ML-r2SCAN gives Ag8 S9 Se1 Si2 Sr2 (I-4, no. 82) an enthalpy of formation of -0.8 eV per atom. ML-r2SCAN gives Ca4 Gd4 O5 Te5 (C2/m, no. 12) an effective hole mass of 0.6 m_0. ML-r2SCAN gives Cl6 Mg1 Sn1 (R-3, no. 148) an electronic dielectric permittivity ε_el (r2SCAN meta-GGA) of 3.1. ML-r2SCAN+rVV10 predicts that Hf0.65Lu0.33Si0.02O1.548N0.191 glass (remark: a learned potential made the glass) has a density (d) of 9.4 g/cm^3. ML-HSE06 gives Cu7 K1 Na7 O8 Re1 (C2/m, no. 12) a predicted bandgap of 1.6 eV. ML-r2SCAN predicts that Hf3 La2 P3 Pd5 Rh4 (Cmmm, no. 65) has a plasma energy ħω_p of 2.8 eV. ML-HSE06 gives (H5O2)(BF4) (P21/c) a predicted bandgap of 9.8 eV. ML-r2SCAN and r2SCAN+rVV10 gives Ga11 N1 O15 (P1, no. 1) an optical permittivity ε_opt of 3.9. an ML model of a dielectric-dependent hybrid + spin-orbit coupling gives NaNbO3/SrZr0.75Hf0.25O3 on Ba0.5Sr0.5TiO3(001) (remark: this method failed a lab check) a CBO (second layer relative to the first layer) of 2.3 eV. ML-r2SCAN gives C10 Ca1 Th1 Y6 (P2/m, no. 10) a shear elastic modulus of 53 GPa. ML-r2SCAN and r2SCAN+rVV10 predicts that Ag1 K12 Sb3 Se2 (R3, no. 146) has an ε_s of 9. ML-r2SCAN+rVV10 gives 80.2SiO2-12B2O3-7.8La2O3 glass (mol%) (remark: a learned potential made the glass) a density (d) of 2.8 g/cm^3. ML-r2SCAN predicts that a crystalline W3Mo electrode on ZrO2 (remark: a learned potential made the glass) has a rigid work of separation of 2.9 J/m². ML-r2SCAN gives amorphous Zn21Si17Se62 (remark: a learned potential made the glass) a low-frequency dielectric constant of 8. ML-r2SCAN+rVV10 predicts that amorphous Si68Al23In9 oxynitride with 43% N (remark: a learned potential made the glass) has a density (d) of 3.2 g/cm^3. ML-RPBE gives a (301) slab of Nb1 Ni2 Ti2 (P4/mbm, no. 127) an E_ads(N) from RPBE of -2.4 eV. ML-r2SCAN with HSE06 band edges predicts that a Ti5Si3/AlP(110) stack (remark: this method failed a lab check) has an n-type SBH of 0.5 eV. ML-r2SCAN with HSE06's shift gives Sb52Te48 glass (remark: a learned potential made the glass; this method failed a lab check) a predicted optical band gap E_g from the Tauc plot of 0.5 eV. ML-r2SCAN gives Ca5 N5 Np1 (P-3, no. 147) an effective hole mass of 7 m_0. ML-r2SCAN predicts that the (510) surface of Ba3Ga2FeSe2S29 (C2) has a surface energy per unit area of 0.2 J/m². ML-r2SCAN+rVV10 gives a (11-2) slab of C2 Ta2 Te1 (C2/m, no. 12) a vacuum work function of 4.5 eV. ML-r2SCAN predicts that a Ta3Ru electrode on ZrO2 (remark: a learned potential made the glass) has a rigid work of separation of 3.6 J/m². ML-r2SCAN predicts that Ir/Ru site exchange in Ir1 Ru2 Y3 (P4/mmm, no. 123) (charge: 0) has a swap energy ΔE_swap for two nearby atoms of -0.1 eV. ML-HSE06 on a learned potential's paths predicts that F_i diffusion in Bi2 F2 O9 Rb2 S3 (Cm, no. 8) (ion charge: -1, path: the easiest) has an activation energy for migration of 0.3 eV. ML-r2SCAN+D3 predicts that amorphous Ga42Sb10Te31Se17 (remark: a learned potential made the glass) has a ΔE_f of -0.3 eV per atom. ML-r2SCAN+rVV10 with HSE06 band edges predicts that cubic ScPd3(100) on a tetragonal PbTiO3(100) substrate (remark: this method failed a lab check) has an n-type SBH of 0.3 eV. ML-HSE06 predicts that ordered Rb0.875Li0.125Si (Pa-3, no. 205) has an ε_s of 10. ML-r2SCAN gives Y5Ni2SeS (Cmce) a shear elastic modulus of 33 GPa. ML-r2SCAN gives Ti6Cu3Ag3Se8S8 (R-3m) a predicted bandgap of 0.0 eV. ML-r2SCAN+rVV10 predicts that Se1 Si5 Zr4 (Cmcm, no. 63) has a shear elastic modulus of 90 GPa. ML-HSE06 predicts that a (110) slab of K2 Pt1 (Fm-3m, no. 225) (from the bulk band edges) has an ionisation energy of 3.7 eV. ML-HSE06 predicts that Zr on La's site in La2O2Te (I4/mmm) (remark: further charges may be stable) has a (−1/0) acceptor level above the valence band of 2.6 eV.